# Machine-learning estimates for known or invented materials (not first-principles results)

ML-r2SCAN with HSE06 band edges predicts that a Zn antisite on the Ge site in wurtzite-stannite Ag₂ZnGeS₄ (in the growth that favours it most) (remark: further charges may be stable) has a ΔHf (EF = E_VBM + Eg/2) of 1.28 eV.

ML-r2SCAN+D4 gives Mg₂Ni₇P₄ (space group Pmn2₁) a shear modulus of 67 GPa.

ML-r²SCAN predicts that one zirconium and one carbon atom with their lattice sites swapped in Zr₁₅Ge₂C₁₀ (space group P3̄m1) (charge: 0) has a formation energy of a pair of neighbouring anti-site defects of 7.54 eV.

ML-HSE gives the (010) facet of RbHg₅Cl₁₁ (space group C2/m) (from the bulk band edges) an ionization potential of 8.07 eV.

ML-r²SCAN predicts that amorphous Co79Si16Al5 oxide (remark: a learned potential made the glass) has a static relative permittivity of 11.0.

ML-r2SCAN with HSE06 band edges gives a Ga vacancy in SrLaGa₃O₇ (space group Cmm2) (remark: further charges may be stable) a transition level ε(0/−) measured from the VBM of 2.13 eV.

ML-HSE gives Y₆PaPO₁₄ (space group R3̄m) (remark: without LO-TO splitting) a highest optical phonon frequency at Γ of 869 cm^-1.

ML-r2SCAN+rVV10 gives amorphous aluminum silicon boron oxide (Al₀.₇₄Si₀.₂B₀.₀₆O₁.₆) (remark: a learned potential made the glass) a Young's modulus of 128 GPa.

ML-r²SCAN gives the (110) facet of Pd₃Ag (space group P4/mmm) a surface energy σ of 1.53 J m-2.

ML-r2SCAN+D3 gives amorphous Sb17Ge8Se75 (remark: a learned potential made the glass) a form. energy of -0.08 eV/atom.

ML-HSE06+SOC predicts that the GaAs₁₋ₓSbₓ (x = 0.8125)/AlSb heterojunction, strained to InP (001) (remark: this method failed a lab check) has a conduction-band edge of the second layer above that of the first layer of 0.10 eV.

ML-r²SCAN gives Ca₂IrSn₂ (space group I4̄m2) a plasma frequency of 3.06 eV.

ML-r²SCAN predicts that BaZrS₃ (space group Pnma) (at 300 K) has a kL (no isotope scattering) of 1.70 W/(m K).

ML-r2SCAN+rVV10 predicts that BL GeSb₂Te₄ (remark: this method failed a lab check) has a W_sep of 0.328 J m-2.

an ML model of a dielectric-dependent hybrid+SOC gives Ba0.5Sr0.5Hf0.25Sn0.75O3/BiScO3 on Ba0.5Ca0.5TiO3(001) (remark: this method failed a lab check) a valence-band edge of the first layer above that of the second layer of -1.65 eV.

ML-r2SCAN+rVV10 gives a-B-Y-O (cation ratio B:Y = 55:45) (remark: a learned potential made the glass) a mass density of 3.89 g/cc.